As a reference point, CrNaO4Rb (P3m1) has an ML-estimated refractive index of 1.8.
pretty sure the ML-estimated refractive index of K3Ga2As3 is 2.9
The ML-estimated optical refractive index of BrCl6CsZn3 is 1.61.